Machine-learning estimates, not calculations

* Pnma Ca3SiO(100)/Cmce phosphorus(010) stack: ML-estimated r2SCAN+rVV10 work of separation 1.17 J m⁻²
* Pm-3m NbRh3(111)/Fm-3m rubidium oxide (110) stack: ML-estimated r2SCAN+rVV10 (remark: this method failed a lab check: work of separation) work of separation 1.54 J m⁻²
* lanthanum(001) in contact with disilicon dinitride oxide (110) (sinoite type): ML-estimated r2SCAN+rVV10 (remark: this method failed its lab check) work of separation 2.53 J m⁻²
* P21/m Ir4Si5(001)/P4/nmm lanthanum oxyfluoride (001) stack: ML-estimated r2SCAN+rVV10 (remark: this method failed a lab check: work of separation) work of separation 1.45 J m⁻²
* P63/mmc Ta3AlC2(0001)/P63/m Ba4Ta2O9(0001) stack: ML-estimated r2SCAN+rVV10 (remark: this method failed a lab check: work of separation) work of separation 0.67 J m⁻²
* I41/amd Sn(101) on Fd-3m TiW(110) [bcc (110)]: ML-estimated r2SCAN+rVV10 work of separation 2.96 J m⁻²
* I4/mcm pentamolybdenum trisilicide (100)/Fm-3m thallium hexachloroplatinate (100) stack: ML-estimated r2SCAN+rVV10 (remark: this method failed a lab check: work of separation) work of separation 1.42 J m⁻²
* Fm-3m copper(100)/P6/mmm iron monostannide (10-10) stack: ML-estimated r2SCAN+rVV10 work of separation 2.34 J m⁻²
* I4/mmm TiAl3(112) on Fd-3m Si(110): ML-estimated r2SCAN+rVV10 (remark: this method failed a lab check: work of separation) work of separation 2.63 J m⁻²
* F-43m gallium phosphide (110)/F-43m ScPtSb(110) stack: ML-estimated r2SCAN+rVV10 work of separation 1.33 J m⁻²
* nickel monoaluminide (110) in contact with calcium titanate (100) (orthorhombic perovskite type): ML-estimated r2SCAN+rVV10 (remark: this method failed a lab check: a work of adhesion's change between two substrates) work of separation 1.25 J m⁻²
* P42/nmc zirconia(001)/F-43m beryllium sulfide (110) stack: ML-estimated r2SCAN+rVV10 work of separation 0.76 J m⁻²